# Neural-network predictions for possibly hypothetical materials

Crystal & Space group & System & Method & Ionization potential [eV] \\
\hline
BiO6SrVZn (110) surface & P-1 & - & ML-r²SCAN & 6.09 \\
Rb2Zr4O9 & C2/m & (100) surface & ML-r²SCAN & 4.28 \\
FN3Ta2 (11-1) surface & P-1 & - & ML-r²SCAN & 6.77 \\
Pb2GaO3F & P4/nmm & (001) surface & ML-r²SCAN & 5.06 \\
CoGeTe & P21/c & (010) surface & ML-r²SCAN+rVV10 & 5.04 \\
F6GeK2 (111) surface & Fm-3m & - & ML-r²SCAN & 8.62 \\
K2LiAlH6 & P-3m1 & (10-10) surface & ML-r²SCAN & 3.47 \\
potassium copper niobium selenide K2CuNbSe4 & Fddd & (001) surface & ML-r²SCAN+rVV10 & 4.72 \\